Estimated by a model fitted to DFT

Q: What does ML-predicted r2SCAN+rVV10 give for R-3m Sb2Te3(0001) on R-3 SbI3(0001)?
A: The ideal work of separation (W_sep) is 0.27 J/m2.

Q: What does ML-predicted r2SCAN+rVV10 give for MnIr(101) covered by Pt3Si(110)?
A: The ideal work of separation (W_sep) is 4.18 J/m2.

Task: estimate the ML-predicted r2SCAN+rVV10 result for zinc selenide (111)A covered by hexagonal yttrium disilicide (11-20) (remark: this method failed a lab check: work of separation).
Answer: ideal work of separation (W_sep) 0.92 J/m2

Task: estimate the ML-predicted r2SCAN+rVV10 result for I4/m Zr5Te4(110) on Fd-3m TiW(110) [bcc (110)].
Answer: ideal work of separation (W_sep) 2.18 J/m2

Q: What does ML-predicted r2SCAN+rVV10 give for indium tantalate (11-1) covered by chromium dioxide (110) (remark: this method failed a lab check: work of separation)?
A: The ideal work of separation (W_sep) is 0.99 J/m2.

Task: estimate the ML-predicted r2SCAN+rVV10 result for Ru5Si3(100) covered by silver(110).
Answer: ideal work of separation (W_sep) 2.64 J/m2

Task: estimate the ML-predicted r2SCAN+rVV10 result for Ca3SiO(110) covered by nickel ditelluride (0001) (remark: this method failed a lab check: work of separation).
Answer: ideal work of separation (W_sep) 1.51 J/m2

Q: What does ML-predicted r2SCAN+rVV10 give for Pm-3m ScAl3(110) on I4/mmm Bi2O2Se(103) (remark: this method failed a lab check: work of separation)?
A: The ideal work of separation (W_sep) is 2.16 J/m2.

Task: estimate the ML-predicted r2SCAN+rVV10 result for P63/mcm Zr5Si3(10-10) on I-42d MgSiAs2(110) (remark: this method failed a lab check: work of separation).
Answer: ideal work of separation (W_sep) 2.53 J/m2

Q: What does ML-predicted r2SCAN+rVV10 give for Rb2PtS2(011) covered by magnesium(0001) (remark: this method failed a lab check: work of separation)?
A: The ideal work of separation (W_sep) is 0.35 J/m2.

Q: What does ML-predicted r2SCAN+rVV10 give for barium ditelluride (112) covered by Cu2MgSiSe4(110)?
A: The ideal work of separation (W_sep) is 0.63 J/m2.

Q: What does ML-predicted r2SCAN+rVV10 give for Nb3Al2C(110) covered by aluminum(110)?
A: The ideal work of separation (W_sep) is 3.24 J/m2.